Q: What does ML-r²SCAN+rVV10 give for Cs1 Si1 Sm1 Te4 (P212121, #19) (temp. 300 K)?
A: The median relaxation time τ of the heat carriers is 10.1 ps.

Q: What does ML-r²SCAN give for Ba1 O4 Pb2 Ra1 (C2/m, #12) (temp. 300 K)?
A: The median relaxation time τ of the heat carriers is 7.9 ps.

Task: estimate the ML-r²SCAN result for Ag1 As1 Li2 S4 (P-6m2, #187) (temp. 300 K).
Answer: median relaxation time τ of the heat carriers 3.23 ps

Task: estimate the ML-r²SCAN result for Be3 Cd3 Hg1 Mg1 S8 (Pmc21, #26) (temp. 300 K).
Answer: median relaxation time τ of the heat carriers 31.4 ps

Q: What does ML-r²SCAN+rVV10 give for As1 Ca1 Li1 (F-43m, #216) (temp. 300 K)?
A: The median relaxation time τ of the heat carriers is 9.9 ps.

Q: What does ML-r²SCAN give for CsNbInPO7 (P21/c) (at 300 K)?
A: The median relaxation time τ of the heat carriers is 4.6 ps.

Q: What does ML-r²SCAN+rVV10 give for B1 Cs1 P4 Si3 (P21/m, #11) (temp. 300 K)?
A: The median relaxation time τ of the heat carriers is 6.8 ps.

Q: What does ML-r²SCAN+rVV10 give for Mg9SiTe3Se8 (P4/n) (at 300 K)?
A: The median relaxation time τ of the heat carriers is 19.4 ps.

Q: What does ML-r²SCAN+U give for Pb4CeMn3O12 (R-3m) (at 300 K)?
A: The median relaxation time τ of the heat carriers is 2.93 ps.

Task: estimate the ML-r²SCAN result for I1 Na1 O6 Sr2 (Pnnm, #58) (temp. 300 K).
Answer: median relaxation time τ of the heat carriers 7.4 ps

Q: What does ML-r²SCAN+U give for Co1 F4 Mg1 (P21/c, #14) (temp. 300 K)?
A: The median relaxation time τ of the heat carriers is 5.3 ps.

Q: What does ML-r²SCAN+rVV10 give for Ce2 Co3 Sb4 Se12 (P-42m, #111) (temp. 300 K)?
A: The median relaxation time τ of the heat carriers is 7.6 ps.

Q: What does ML-r²SCAN+rVV10 give for O2 Tb1 Tl1 (R-3m, #166) (temp. 300 K)?
A: The median relaxation time τ of the heat carriers is 5.6 ps.

Task: estimate the ML-r²SCAN+rVV10 result for In1 La1 Te3 Zn1 (P21/m, #11) (temp. 300 K).
Answer: median relaxation time τ of the heat carriers 8.2 ps

Q: What does ML-r²SCAN+U give for HoFe3(BO3)4 (R32) (at 300 K)?
A: The median relaxation time τ of the heat carriers is 3.75 ps.

Q: What does ML-r²SCAN give for O12 S1 Sc6 (P-1, #2) (temp. 300 K)?
A: The median relaxation time τ of the heat carriers is 5.3 ps.

Q: What does ML-r²SCAN+U give for Ca1 O4 P2 (P42/mbc, #135) (temp. 300 K)?
A: The median relaxation time τ of the heat carriers is 3.80 ps.

Q: What does ML-r²SCAN+U give for Co1 O4 Sn1 Zn1 (P4122, #91) (temp. 300 K)?
A: The median relaxation time τ of the heat carriers is 45 ps.

Task: estimate the ML-r²SCAN result for Ba1 La2 Mn1 O5 (P-1, #2) (temp. 300 K).
Answer: median relaxation time τ of the heat carriers 5.9 ps

Q: What does ML-r²SCAN give for ScYN2 (Pmc21) (at 300 K)?
A: The median relaxation time τ of the heat carriers is 16.4 ps.

Task: estimate the ML-r²SCAN+rVV10 result for Mg4Ni3Te3Se3S (P-1) (at 300 K).
Answer: median relaxation time τ of the heat carriers 7.7 ps

Task: estimate the ML-r²SCAN+U result for Cr1 F6 Re1 (P-1, #2) (temp. 300 K).
Answer: median relaxation time τ of the heat carriers 7.1 ps

Q: What does ML-r²SCAN give for B1 Ba2 Ga1 Ni2 O7 (P1, #1) (temp. 300 K)?
A: The median relaxation time τ of the heat carriers is 9.1 ps.

Task: estimate the ML-r²SCAN result for Ac2 In1 O6 Sc1 (P21/c, #14) (temp. 300 K).
Answer: median relaxation time τ of the heat carriers 18.9 ps

Task: estimate the ML-r²SCAN+rVV10 result for Ag1 Ga1 Mg2 Se4 (I-42m, #121) (temp. 300 K).
Answer: median relaxation time τ of the heat carriers 24.8 ps

Q: What does ML-r²SCAN+U+rVV10 give for Ba8 Cl5 Mn6 O17 Ti1 (Cmm2, #35) (temp. 300 K)?
A: The median relaxation time τ of the heat carriers is 7.0 ps.

Task: estimate the ML-r²SCAN+U result for Ba3 Ni4 O12 Pd1 Se1 (Imma, #74) (temp. 300 K).
Answer: median relaxation time τ of the heat carriers 6.3 ps

Task: estimate the ML-r²SCAN result for As2 Sr3 (R-3c, #167) (temp. 300 K).
Answer: median relaxation time τ of the heat carriers 12.4 ps

Q: What does ML-r²SCAN+U give for Mn1 O11 Rb2 U3 (R-3c, #167) (temp. 300 K)?
A: The median relaxation time τ of the heat carriers is 6.5 ps.

Task: estimate the ML-r²SCAN+U result for AgTm3O8 (C2/m) (at 300 K).
Answer: median relaxation time τ of the heat carriers 13.1 ps

Task: estimate the ML-r²SCAN result for F6 In1 Pd1 (P-1, #2) (temp. 300 K).
Answer: median relaxation time τ of the heat carriers 7.5 ps

Task: estimate the ML-r²SCAN+U result for Li2 Ni1 O8 Te2 (P-1, #2) (temp. 300 K).
Answer: median relaxation time τ of the heat carriers 10.5 ps